Estimated by a model fitted to DFT

SiGe (space group F-43m), Ni migration by the interstitial mechanism, ordered zinc-blende, charge 0 / surrogate r2SCAN / migration barrier 0.57 eV
trigonal germanium(IV) oxide (space group P3121, no. 152), boron hopping between interstitial positions, α-quartz, q = 0 / ML-predicted r2SCAN / migration barrier 1.93 eV
YOF (space group R-3m), Ti migration by the interstitial mechanism, rhombohedral, charge +2 / ML-estimated r2SCAN / migration barrier 1.5 eV
cubic indium monophosphide (space group F-43m, no. 216), indium-vacancy-assisted migration of indium-site copper, zinc-blende, q = -5 / ML-r2SCAN / migration barrier 1.76 eV
cubic diindium trioxide (space group Ia-3, no. 206), germanium hopping between interstitial positions, bixbyite, q = +4 / ML-predicted r2SCAN / migration barrier 1.5 eV
SiC (space group F-43m), Sr migration by the vacancy mechanism, 3C, on C's site, paired with a vacancy of C, charge -2 / ML-estimated HSE06 / migration barrier 4.67 eV
orthorhombic nickel monosilicide (space group Pnma, no. 62), silicon-vacancy-assisted migration of silicon-site platinum, orthorhombic / estimated r2SCAN / migration barrier 1.89 eV
rhombohedral lithium metatantalate (space group R3c, no. 161), zirconium hopping between interstitial positions, rhombohedral, q = +4 / estimated r2SCAN / migration barrier 3.6 eV
ZnTe (space group F-43m), P migration by the interstitial mechanism, zinc-blende, charge +1 / ML-predicted HSE06 / migration barrier 0.61 eV
cubic zinc monosulfide (space group F-43m, no. 216), fluorine hopping between interstitial positions, zinc-blende, q = -1 / ML-estimated HSE06 / migration barrier 1.21 eV
monoclinic aluminum(III) oxide (space group C2/m, no. 12), cobalt hopping between interstitial positions, θ-phase, q = +3 / ML-estimated HSE06 / migration barrier 1.34 eV
hexagonal aluminium nitride (space group P63mc, no. 186), aluminum-vacancy-assisted migration of aluminum-site molybdenum, wurtzite, q = 0 / surrogate r2SCAN / migration barrier 3.19 eV
cubic gallium(III) antimonide (space group F-43m, no. 216), boron hopping between interstitial positions, zinc-blende, q = 0 / surrogate r2SCAN / migration barrier 0.66 eV
ZrO2 (space group P21/c), Re migration by the interstitial mechanism, monoclinic, charge +1 / ML-estimated r2SCAN / migration barrier 3.13 eV
cubic scandium sesquioxide (space group Ia-3, no. 206), zirconium hopping between interstitial positions, bixbyite, q = +4 / estimated r2SCAN / migration barrier 2.31 eV
Mo (space group Im-3m), Na migration by the vacancy mechanism, bcc, on Mo's site, paired with a vacancy of Mo / ML-predicted r2SCAN / migration barrier 1.54 eV
hexagonal tantalum(III) nitride (space group P-6m2, no. 187), nitrogen-vacancy-assisted migration of nitrogen-site zinc, WC-type / ML-predicted r2SCAN / migration barrier 4.85 eV
Si (space group Fd-3m), Sn migration by the vacancy mechanism, diamond-cubic, on Si's site, paired with a vacancy of Si, charge -2 / ML-predicted r2SCAN / migration barrier 1.78 eV
monoclinic hafnium(IV) oxide (space group P21/c, no. 14), iron hopping between interstitial positions, monoclinic, q = 0 / ML-estimated HSE06 / migration barrier 2.3 eV
LaAlO3 (space group R-3c), Fe migration by the interstitial mechanism, rhombohedral, charge 0 / ML-r2SCAN / migration barrier 1.25 eV
cubic yttrium sesquioxide (space group Ia-3, no. 206), sulfur hopping between interstitial positions, bixbyite, q = 0 / ML-HSE06 / migration barrier 1.27 eV
cubic iridium (space group Fm-3m, no. 225), iridium-vacancy-assisted migration of iridium-site silver, fcc / estimated r2SCAN / migration barrier 2.48 eV
Ga2O3 (space group C2/m), H migration by the interstitial mechanism, β-phase, charge -1 / ML-estimated r2SCAN / migration barrier 0.99 eV
cubic boron monoarsenide (space group F-43m, no. 216), boron-vacancy-assisted migration of boron-site yttrium, zinc-blende, q = +1 / ML-estimated HSE06 / migration barrier 4.38 eV
tetragonal hafnium(IV) silicate (space group I41/amd, no. 141), cobalt hopping between interstitial positions, zircon-type, q = +3 / estimated r2SCAN / migration barrier 1.01 eV
cubic red copper oxide (space group Pn-3m, no. 224), silver hopping between interstitial positions, cuprite, q = +1 / ML-estimated r2SCAN / migration barrier 0.29 eV
hexagonal zinc monoxide (space group P63mc, no. 186), zinc-vacancy-assisted migration of zinc-site boron, wurtzite, q = -1 / ML-predicted r2SCAN / migration barrier 2.01 eV
trigonal silicon(IV) oxide (space group P3221, no. 154), iron hopping between interstitial positions, α-quartz, q = 0 / ML-r2SCAN / migration barrier 0.29 eV
tetragonal titanium(IV) oxide (space group P42/mnm, no. 136), antimony hopping between interstitial positions, rutile, q = -1 / ML-estimated r2SCAN / migration barrier 1.17 eV
cubic titanium(IV) carbide (space group Fm-3m, no. 225), titanium-vacancy-assisted migration of titanium-site sulfur, rock-salt / estimated r2SCAN / migration barrier 4.81 eV
trigonal lanthanum sesquioxide (space group P-3m1, no. 164), phosphorus hopping between interstitial positions, hexagonal, q = +1 / estimated r2SCAN / migration barrier 1.33 eV
CaF2 (space group Fm-3m), As migration by the vacancy mechanism, fluorite-type, on F's site, paired with a vacancy of F, charge -1 / estimated r2SCAN / migration barrier 2.05 eV